Estimates, from a fitted model

Columns: ML-estimated shear modulus [GPa]; ML-estimated enthalpy of formation [eV per atom]; ML-estimated incompressibility [gigapascals]
CaH12S6Cl2, 6.3, -0.53, 14
CaMn2, 32.7, 0.02, 59
Al4Ni2C (Fd-3m), 84, -0.41, 160
La11Al9Co4 (Cmmm), 26.7, -0.42, 57
Zn0.6Hg2.4Sb1.4925In0.4975Te0.01, 11.9, -0.02, 46
CaFe(GeO3)2, 49.3, -2.22, 110
Nb0.92Mn0.08C0.964, 188, -0.65, 290
AgO2, 33.1, 0.08, 79
B2Ir2Ru, 106, -0.24, 310
ZrMoCo (P63/mmc), 54, -0.23, 180
BiSbH8, 8.2, 0.23, 13
Gd4S3C2O7, 42.6, -2.69, 90
NbWO4, 102, -2.43, 230
GdCr(BO3)2, 80, -2.95, 170
Sm2FeC4, 62, -0.32, 140
Mn2.43Fe0.4324Rh0.0376Ca0.12Al1.98Si3O12, 96, -2.92, 180
Ti0.98Hf0.02N0.93, 193, -1.78, 300
Si0.96Ni0.04, 53, -0.02, 90
In2SnF8, 16.6, -2.57, 37
LaSbFe, 32.4, -0.74, 71
Ni1.7Cu0.3TiO4 (Pnma), 72, -2.12, 180
Ce3P4O16, 38.8, -3.07, 73